Approximate values from a learned model (not calculations):

* RbLuS2(10-14) [R-3m] on a GeS2(001) [P21/c] substrate: ML-r2SCAN+rVV10 (remark: this method failed a lab check) ideal work of separation (W_sep) 0.25 J/m²
* (001)-oriented calcium sulfate surface [#88]: an ML model of the study of adsorption in HSE06 (starting from r2SCAN's structures) HSE06 adsorption energy of CO -0.21 eV
* a-Ag24Si17Te59: ML-r2SCAN+rVV10 (remark: a learned potential made the glass) material density 6.00 g/cm3
* BiAu2Sr2 [#65]: ML-r2SCAN+rVV10 free-carrier plasma frequency 4.59 eV
* (11-20)-oriented NaCs2 surface [#194]: ML-PBEsol work function 2.06 eV
* (10-14)-oriented PrKTe2 surface [#166], from the bulk band edges: ML-r2SCAN+rVV10 (remark: 4f levels left out) VBM depth below vacuum 4.80 eV
* Y2Pd2Ga [Immm]: ML-r2SCAN, from the Fermi surface mean intraband plasma frequency 4.01 eV
* SnAuAgLa [#216]: ML-PBEsol electrical resistivity at 300 K 32.4 μΩ-cm